| Crystal | Theory | Remark | Formation energy [eV per atom] |
|---|---|---|---|
| a-N₆₇Ni₁₄Ti₁₉ | ML-r2SCAN | a learned potential made the glass | -0.56 |
| amorphous Ge49Si26Te8Se17 | ML-r2SCAN+rVV10 | a learned potential made the glass | 0.06 |
| Hf₄₅Y₂₉B₁₈Ga₈ metallic glass | ML-r2SCAN | a learned potential made the glass | -0.09 |
| amorphous 46.3SnO₂-40.7MgO-13In₂O₃ (mol%) | ML-r2SCAN+rVV10 | a learned potential made the glass | -2.10 |
| a-Si₀.₈₃Ba₀.₀₉Ca₀.₀₈O₀.₅₉₆N₀.₈₂₃ | ML-r2SCAN+rVV10 | a learned potential made the glass | -1.89 |
| amorphous Zr51Si34B15 oxide | ML-r2SCAN+rVV10 | a learned potential made the glass | -3.22 |
| amorphous 76SiO₂-24HfO₂ (mol%) | ML-r2SCAN+rVV10 | a learned potential made the glass | -3.11 |
| amorphous 87.6TiO₂-12.4K₂O (mol%) | ML-r2SCAN+rVV10 | a learned potential made the glass | -3.21 |
| Cu₅₂P₁₃Nb₂₅B₁₀ metallic glass | ML-r2SCAN | a learned potential made the glass | -0.14 |
| amorphous Bi70Zr30 oxide | ML-r2SCAN+rVV10 | a learned potential made the glass | -2.09 |
| a-Si₀.₆₃Ba₀.₁₈La₀.₁Al₀.₀₉O₁.₃₂N₀.₂₇ | ML-r2SCAN+rVV10 | a learned potential made the glass | -2.82 |
| amorphous 34.2La₂O₃-65.8CaO (mol%) | ML-r2SCAN+rVV10 | a learned potential made the glass | -3.33 |
| amorphous 84.7SiO₂-10.2ZrO₂-2B₂O₃-3.1TiO₂ (mol%) | ML-r2SCAN+rVV10 | a learned potential made the glass | -3.02 |
| B₃₅Ti₂₁Ta₂₂W₂₂ metallic glass | ML-r2SCAN | a learned potential made the glass | -0.20 |
| amorphous 85GeO₂-15SnO₂ (mol%) | ML-r2SCAN+rVV10 | a learned potential made the glass | -1.68 |
| amorphous Fe41Co23B24Ta12 | ML-r2SCAN | a learned potential made the glass | -0.03 |